# Neural-network predictions (not simulated directly)

* triclinic Cu$_{2}$P$_{2}$O$_{7}$ (P$\bar{1}$, no. 2), at 300 K: ML-r²SCAN lattice thermal conductivity κ$_{l}$ in the absence of isotopic disorder 2.58 W m-1 K-1
* trigonal Cd$_{2}$BaP$_{2}$ (P$\bar{3}$m1, no. 164): ML-r²SCAN average lattice thermal conductivity κ$_{L}$ at 300 K without isotope scattering (Boltzmann transport equation, r2SCAN) 4.6 W m-1 K-1